Machine-learned estimates follow: all values approximate what the named method would give, and none is a calculation or measurement. Some random noise has been added.

The ML-HSE06 prediction for the complex binding energy (sum of the two neutral formation energies minus that of the neutral pair) of interstitial F and one O atom in place of a host Si atom on neighbouring sites in SiGe is 1.85 eV.
Estimated defect-pair binding energy for an interstitial Al atom in the first coordination shell of a single Al interstitial in silicon (remark: all defects neutral) (ML-HSE06): 0.84 eV.
Property: neutral-state binding energy; system: the nearest-neighbour configuration of a single Sn atom replacing Ge and a single Fe interstitial in SiGe, ordered as zinc blende (the real alloy is random); ML-HSE06 value: -0.01 eV.
With ML-HSE06, the neutral binding energy (referenced to the two isolated neutral defects, positive if pairing is favoured) for the Fe-on-Si substitution with one Ni atom in an interstitial position as its nearest neighbour in silicon is 1.33 eV.
At the ML-HSE06 level, the pair stabilization energy (energy saved by combining two neutral defects into a neutral complex) for silicon with Cl on the Si sublattice sitting right next to one Y atom in place of a host Si atom is about 3.44 eV.
The ML-HSE06 functional places the association energy (energy released on pairing, with all species neutral) for SiGe, ordered as zinc blende (the real alloy is random) containing one Zn atom in an interstitial position and O at an interstitial site as nearest neighbours at 0.8 eV.
The entry for Nb occupying one Si site immediately neighbouring Hf occupying one Si site in SiGe records the ML-HSE06 binding energy (cost of moving the two defects far apart, all species neutral) as about 0.3 eV.
For SiGe (F-43m) containing an interstitial Hf atom and a single S atom replacing Si as nearest neighbours, the pair stabilization energy (energy saved by combining two neutral defects into a neutral complex) expected from ML-HSE06 is 1.6 eV.
If you need the pair binding energy for Se occupying one Si site and substitutional Zn on the Ge site on neighbouring sites in SiGe (F-43m) (remark: all defects neutral), ML-HSE06 gives 2.4 eV.
At the ML-HSE06 level, the interstitial trapping energy for the Ni interstitial attached to a complex of one vacancy and one C on adjoining lattice sites in germanium (remark: all defects neutral) is about 3.3 eV.
Using ML-HSE06, we find that the pair binding strength (energy by which the neutral pair lies below its separate neutral constituents) for a defect pair in silicon with a single vacancy next to a single Ag atom replacing Si is 2.5 eV.
